Q: What does ML-r2SCAN+rVV10 give for rhombohedral As4BeGa4Se [No. 160] (T = 300 K)?
A: The C_V per unit volume is 1.8 MJ/(m³ K).

Task: estimate the ML-r2SCAN+rVV10 result for triclinic Ag2GaInSe4 [No. 2] (T = 300 K).
Answer: C_V per unit volume 1.5 MJ/(m³ K)

Task: estimate the ML-r²SCAN result for orthorhombic As2Mg [No. 33] (T = 300 K).
Answer: C_V per unit volume 1.5 MJ/(m³ K)

Q: What does ML-r²SCAN give for MgCaO2 [C2/m] (at 300 K)?
A: The C_V per unit volume is 2.8 MJ/(m³ K).

Q: What does ML-r²SCAN give for triclinic As2CaS6Si [No. 2] (T = 300 K)?
A: The C_V per unit volume is 1.5 MJ/(m³ K).

Q: What does ML-r²SCAN give for triclinic B2BaS6Si [No. 1] (T = 300 K)?
A: The C_V per unit volume is 1.7 MJ/(m³ K).

Q: What does ML-r²SCAN give for K7TaO6 [R3] (at 300 K)?
A: The C_V per unit volume is 1.9 MJ/(m³ K).

Task: estimate the ML-r2SCAN+U result for monoclinic Al2K2O7 [No. 15] (T = 300 K).
Answer: C_V per unit volume 2.2 MJ/(m³ K)

Task: estimate the ML-r²SCAN result for ZnAlAsSe [R3m] (at 300 K).
Answer: C_V per unit volume 1.6 MJ/(m³ K)

Task: estimate the ML-r²SCAN result for rhombohedral CaHfMn2O6 [No. 146] (T = 300 K).
Answer: C_V per unit volume 2.8 MJ/(m³ K)

Task: estimate the ML-r2SCAN+U result for triclinic BiCr2O6Ti [No. 2] (T = 300 K).
Answer: C_V per unit volume 2.7 MJ/(m³ K)

Q: What does ML-r²SCAN give for pseudobrookite O5Sc2Ti (T = 300 K)?
A: The C_V per unit volume is 2.5 MJ/(m³ K).

Q: What does ML-r²SCAN give for OsAs4 [Pbam] (at 300 K)?
A: The C_V per unit volume is 2.0 MJ/(m³ K).

Task: estimate the ML-r2SCAN+rVV10 result for Sr6PdSe5 [C2/m] (at 300 K).
Answer: C_V per unit volume 1.3 MJ/(m³ K)

Q: What does ML-r2SCAN+rVV10 give for BaCa4Se5 [I4/mmm] (at 300 K)?
A: The C_V per unit volume is 1.4 MJ/(m³ K).

Q: What does ML-r²SCAN give for tetragonal Co3Ni3O10Pd2 [No. 119] (T = 300 K)?
A: The C_V per unit volume is 3.1 MJ/(m³ K).